Surrogate-model predictions

ML-estimated r2SCAN+rVV10 predicts that I4/mcm Hf2Si(211) on R-3m RbSmSe2(10-14) (remark: this method failed a lab check: work of separation) has a work of separation W_sep of 1.33 J/m².

ML-estimated r2SCAN+rVV10 gives P4/nmm BiOF(001) on F-43m AlAs(100) a work of separation W_sep of 0.79 J/m².

ML-estimated r2SCAN+rVV10 gives a VP(10-10) [P63/mmc]/ZrSiS(001) [P4/nmm] junction a work of separation W_sep of 0.46 J/m².

ML-estimated r2SCAN+rVV10 predicts that a K2SnCl6(110) [Fm-3m]/SnO2(110) [P42/mnm] junction has a work of separation W_sep of 0.54 J/m².

ML-estimated r2SCAN+rVV10 predicts that a Ni2Si(100) [Pnma]/SiTe2(10-10) [P-3m1] junction has a work of separation W_sep of 2.68 J/m².

ML-estimated r2SCAN+rVV10 gives Pm-3n V3Si(110) on Pm-3m TbMg(111) a work of separation W_sep of 3.05 J/m².

ML-estimated r2SCAN+rVV10 gives a ZrN(100) [Fm-3m]/HfSiS(001) [P4/nmm] junction a work of separation W_sep of 1.28 J/m².

ML-estimated r2SCAN+rVV10 gives Fm-3m ScSb(100) on I4/m Ti5Se4(110) a work of separation W_sep of 0.74 J/m².

ML-estimated r2SCAN+rVV10 gives a TiRu(110) [Pm-3m]/LiGa(111) [Fd-3m] junction a work of separation W_sep of 2.59 J/m².

ML-estimated r2SCAN+rVV10 predicts that a Zn2SnO4(010) [Imma] [spinel (110)]/ZnFe2O4(110) [Fd-3m] junction has a work of separation W_sep of 2.09 J/m².

ML-estimated r2SCAN+rVV10 predicts that Im-3m Ta(100) on Cmcm V2B3(010) has a work of separation W_sep of 4.91 J/m².

ML-estimated r2SCAN+rVV10 predicts that a Ta3AlC2(0001) [P63/mmc]/Th2N2Te(103) [I4/mmm] junction (remark: this method failed a lab check: work of separation) has a work of separation W_sep of 2.29 J/m².

ML-estimated r2SCAN+rVV10 gives a FePt(001) [P4/mmm]/Ni3Sn4(20-1) [C2/m] junction a work of separation W_sep of 3.49 J/m².

ML-estimated r2SCAN+rVV10 gives Fm-3m Yb(111) on R-3m YOF(0001) (remark: this method failed a lab check: work of separation) a work of separation W_sep of 0.85 J/m².

ML-estimated r2SCAN+rVV10 gives P4/mmm NbIr(100) on Fm-3m Co2FeSi(111) a work of separation W_sep of 4.88 J/m².

ML-estimated r2SCAN+rVV10 gives an As2Se3(010) [P21/c]/Lu2WO6(001) [P2/c] junction a work of separation W_sep of 0.4 J/m².

ML-estimated r2SCAN+rVV10 gives a film of Pt3Sn(111) on anatase-structured TiO2(001) (remark: this method failed a lab check: a work of adhesion's change between two substrates) a work of separation W_sep of 0.89 J/m².

ML-estimated r2SCAN+rVV10 gives a RbGeI3(110) [Pm-3m]/AgBr(100) [Fm-3m] junction a work of separation W_sep of 0.26 J/m².

ML-estimated r2SCAN+rVV10 gives Pm-3m PrHg(100) on P63mc MoN(10-10) a work of separation W_sep of 3.18 J/m².

ML-estimated r2SCAN+rVV10 gives Fm-3m CaSe(100) on F-43m BAs(100) a work of separation W_sep of 0.27 J/m².

ML-estimated r2SCAN+rVV10 predicts that a Zr2InN(10-10) [P63/mmc]/Mo3Ge(100) [Pm-3n] junction has a work of separation W_sep of 2.55 J/m².

ML-estimated r2SCAN+rVV10 predicts that a ScSi(010) [Cmcm]/SrMg(100) [Pm-3m] junction has a work of separation W_sep of 1.53 J/m².

ML-estimated r2SCAN+rVV10 gives a PtCoO2(01-12) [R-3m]/CuGaSe2(101) [I-42d] junction (remark: this method failed a lab check: work of separation) a work of separation W_sep of 1.22 J/m².

ML-estimated r2SCAN+rVV10 gives a Nb5Se4(100) [I4/m]/AlAs(110) [F-43m] junction (remark: this method failed a lab check: work of separation) a work of separation W_sep of 0.38 J/m².

ML-estimated r2SCAN+rVV10 gives a TiW(110) [Fd-3m] [bcc (110)]/RbNdSe2(10-14) [R-3m] junction (remark: this method failed a lab check: work of separation) a work of separation W_sep of 1.39 J/m².

ML-estimated r2SCAN+rVV10 gives P-3m1 TiS2(0001) on Pbam Pb3O4(110) a work of separation W_sep of 0.33 J/m².

ML-estimated r2SCAN+rVV10 gives a Sr3BiN(100) [Pm-3m]/TiO2(112) [I41/amd] junction a work of separation W_sep of 1.54 J/m².

ML-estimated r2SCAN+rVV10 predicts that a V(110) [Im-3m]/YGe(111) [Cmcm] junction has a work of separation W_sep of 3.02 J/m².

ML-estimated r2SCAN+rVV10 gives a PtGe2(110) [Pnnm]/Fe3C(110) [Pnma] junction a work of separation W_sep of 2.76 J/m².

ML-estimated r2SCAN+rVV10 predicts that a ScNi2(111) [Fd-3m]/Zr2Si(101) [I4/mcm] junction has a work of separation W_sep of 3.82 J/m².

ML-estimated r2SCAN+rVV10 predicts that a Sr3SiO(100) [Pnma]/TlI(010) [Cmcm] junction has a work of separation W_sep of 0.67 J/m².

ML-estimated r2SCAN+rVV10 predicts that an InN(11-20) [P63mc]/CdSnP2(100) [I-42d] junction has a work of separation W_sep of 1.33 J/m².